Machine-learning estimates for materials that may not exist.

* Mg2CoAl3HfSi2O14 (C2): ML-HSE06 estimated VBM–CBM gap 4.26 eV
* Mg4CdTe3SeS (I-4): ML-r²SCAN+rVV10 compression modulus 44.6 GPa